All values below are estimates from a machine-learned model of what the named method would give, not calculations or measurements. Some random noise has been added.

The entry for an interstitial C atom in the first coordination shell of the Co_i defect in SiGe, ordered as zinc blende (the real alloy is random) (remark: all defects neutral) records the surrogate HSE06 defect-pair binding energy as about 1.3 eV.
The surrogate HSE06 value of the defect-pair binding energy for Co occupying one Ge site paired with an interstitial F atom at nearest-neighbour distance in germanium (remark: all defects neutral) is about 1.4 eV.
Turning to a dopant-vacancy complex of composition SeTe3V in silicon, the surrogate HSE06 total binding energy (fully separated minus clustered, neutral charge states throughout) amounts to 11.1 eV.
In the surrogate HSE06 description of a vacancy decorated with three B on adjacent substitutional sites in Si (Fd-3m) after capturing one Co atom in an interstitial position (remark: all defects neutral), the stepwise interstitial binding energy is 2.78 eV.
For a single Ga3AlV defect in germanium, the total binding energy (energy released on assembling the neutral cluster from isolated neutral defects) at the surrogate HSE06 level of theory is about 2.5 eV.
We report the surrogate HSE06 pair binding energy for Sn on the Ge sublattice directly beside the P-on-Ge substitution in Ge (Fd-3m) (remark: all defects neutral) as about 0.8 eV.
Applied to a vacancy decorated with three S on adjacent substitutional sites in Ge with an extra Na atom between lattice sites attached, surrogate HSE06 gives the trapping energy (energy released when the neutral cluster binds one more neutral interstitial) as 2.7 eV.
